Surrogate-model predictions

Task: estimate the ML-estimated r²SCAN+rVV10 result for the tetragonal Co₂B(211)/β-MoTe₂(001) interface.
Answer: work of separation 1.39 J/m²